ML estimates for real and hypothetical materials.

ML-DFT-r2SCAN predicts that Tb3Pd3Ga8 [Immm, #71] has a plasma energy of 3.08 eV. ML-DFT-r2SCAN predicts that Au2Rh3Gd2 [Pbam, #55] has a plasma energy of 3.16 eV. ML-DFT-r2SCAN gives Li3B2Fe6 [Fmm2, #42] a Drude plasma frequency calculated with r2SCAN of 2.96 eV. ML-DFT-r2SCAN gives V2Ru3In [P-3m1] a Drude plasma frequency calculated with r2SCAN of 2.55 eV. ML-DFT-r2SCAN predicts that TiCr3Mn2B4 [Amm2, #38] has a plasma energy of 2.27 eV. ML-DFT-r2SCAN predicts that CoAgTaS3 [P2_1/m, #11] has a plasma energy of 0.76 eV. ML-DFT-r2SCAN gives Mn2Te3Si [Cmmm, #65] a plasma energy of 1.99 eV. ML-DFT-r2SCAN gives Co2N3Pd4 [C2/m, #12] a plasma energy of 2.65 eV.